Q: What does ML-DFT-r2SCAN give for amorphous Si64Ta23Ti13 oxide (remark: a learned potential made the glass)?
A: The formation energy is -2.94 eV per atom.

Q: What does ML-r²SCAN+D3 give for amorphous gallium-germanium-selenium-sulfur (10 at.% Ga, 18 at.% Ge, 45 at.% Se and 27 at.% S) (remark: a learned potential made the glass)?
A: The formation energy is -0.26 eV per atom.

Task: estimate the ML-DFT-r2SCAN result for a-Si26.2Al6Sr3.2O64.6 (remark: a learned potential made the glass).
Answer: formation energy -3.00 eV per atom

Task: estimate the ML-r²SCAN+D3 result for amorphous aluminum-arsenic-selenium-sulfur (20 at.% Al, 47 at.% As, 26 at.% Se and 7 at.% S) (remark: a learned potential made the glass).
Answer: formation energy -0.40 eV per atom

Q: What does ML-r²SCAN+D3 give for amorphous arsenic-sulfur (68 at.% As and 32 at.% S) (remark: a learned potential made the glass)?
A: The formation energy is 0.04 eV per atom.

Task: estimate the ML-r²SCAN+D3 result for amorphous gallium-germanium-antimony-selenium-sulfur (13 at.% Ga, 23 at.% Ge, 35 at.% Sb, 18 at.% Se and 11 at.% S) (remark: a learned potential made the glass).
Answer: formation energy -0.15 eV per atom

Q: What does ML-DFT-r2SCAN give for amorphous As62La33Al5 oxide (remark: a learned potential made the glass)?
A: The formation energy is -2.53 eV per atom.

Q: What does ML-r²SCAN+D3 give for amorphous Ga13Te87 (remark: a learned potential made the glass)?
A: The formation energy is 0.00 eV per atom.

Q: What does ML-DFT-r2SCAN give for amorphous Al50Si40Ti10 oxide (remark: a learned potential made the glass)?
A: The formation energy is -3.03 eV per atom.

Task: estimate the ML-DFT-r2SCAN result for amorphous Sb67Mg33 oxynitride with 38% N (remark: a learned potential made the glass).
Answer: formation energy -1.41 eV per atom

Task: estimate the ML-DFT-r2SCAN result for a-Al35.5Si2.8Sc1.2O60.6 (remark: a learned potential made the glass).
Answer: formation energy -3.12 eV per atom

Task: estimate the ML-DFT-r2SCAN result for a-Si20.8Ta13.9O43.1N22.2 (remark: a learned potential made the glass).
Answer: formation energy -2.18 eV per atom